Properties predicted by machine learning for possibly hypothetical materials.

When Hg2Si7Se16 (space group I-42m) (temperature: 300) is calculated with ML-r²SCAN, the isotope-pure κ_ph at T = 300 K, averaged over directions (BTE, r2SCAN) is 0.59 W/mK.